Within ML-r2SCAN, Sr3PtPd3 in C2/m, #12 is found to have a D(EF) of 0.331 per eV per atom.